Surrogate-model predictions

hexagonal Sr(10$\bar{1}$0) grown on monoclinic CaTiSiO$_5$(100) / ML-r²SCAN+rVV10 (remark: this method failed a lab check: work of separation) / work of separation per unit area: 1.06 J m-2
Ca(111) in contact with LiNbO$_3$(11$\bar{2}$0) / ML-r²SCAN+rVV10 (remark: this method failed a lab check: a work of adhesion's change between two substrates) / interface separation energy: 1.92 J m-2